NbAs(001) (I41md) on Y3GaO6(110) (Cmc21) | ML-r2SCAN+rVV10 | interfacial dipole shift: 1.89 eV
NaMgF3(001) (Pnma) on PrOI(001) (P4/nmm) | ML-r2SCAN+rVV10 | interfacial dipole shift: 0.16 eV
GaSb(110) (F-43m) on Si3Ge(110) (P-4m2) [diamond structure (100)] | ML-r2SCAN+rVV10 | interfacial dipole shift: -0.28 eV
Th3Sb4(110) (I-43d) on SiC2N4(100) (Pn-3m), coincidence cell 2 | ML-r2SCAN+rVV10 | interfacial dipole shift: -1.79 eV
CoPt(001) (P4/mmm) on Zn2SnO4(010) (Imma) [spinel (110)] | ML-r2SCAN+rVV10 | interfacial dipole shift: -0.12 eV
BaWO4(001) (I41/a) on RuAs2(101) (Pnnm) | ML-r2SCAN+rVV10 | interfacial dipole shift: -1.03 eV
Fm-3m MgS(100) on P-3m1 CaMg2N2(10-11) | ML-r2SCAN+rVV10 | interfacial dipole shift: 1.16 eV
Ba3SiO5(001) (I4/mcm) on CdZnTe2(100) (P-4m2) [zincblende (110)] | ML-r2SCAN+rVV10 | interfacial dipole shift: -2.49 eV